Calculated results with some random noise added

At the approximate HSE06 hybrid DFT level, the F(i)-As(Si) associate in 4H-SiC shows a binding energy (positive if they attract) (between neutral defects) of 3.48 eV.

At the approximate HSE06 hybrid DFT level, the Y(Zr)-Si(Zr) associate in monoclinic ZrO2 shows a binding energy (positive if they attract) (between neutral defects) of 0.88 eV.

At the approximate HSE06 hybrid DFT level, the H(i)-C(O) associate in ZrHfO4 (#7) (ordered alloy phase) shows a binding energy (positive if they attract) (C_O(-2) + H_i(-1) → C_O–H_i(-3)) of -0.17 eV.

According to approximate HSE06 hybrid DFT, the Ta(Mo)-O(S) associate in 2H-MoS2 (#194) has a binding energy (positive if they attract) (Fermi level at the valence band's top) of 0.52 eV.

According to approximate HSE06 hybrid DFT, the Be(i)-As(N) associate in GaN (remark: the host may rearrange around As_N–Be_i(0)) has a binding energy (positive if they attract) (between neutral defects) of 0.31 eV.

At the approximate HSE06 hybrid DFT level, Ga on Mg's site next to Sc on Mg's site in MgO (Fm-3m) shows a binding energy (positive if they attract) (Ga_Mg(+1) + Sc_Mg(+1) → Ga_Mg–Sc_Mg(+2)) of -0.32 eV.

According to approximate HSE06 hybrid DFT, the V(N)-C(N) associate in AlN has a binding energy (positive if they attract) (C_N(0) + v_N(+3) → C_N–v_N(+3)) of 0.56 eV.

At the approximate HSE06 hybrid DFT level, the V(O)-Nb(Hf) associate in baddeleyite-type HfO2 shows a binding energy (positive if they attract) (Nb_Hf(0) + v_O(0) → Nb_Hf–v_O(0)) of 0.7 eV.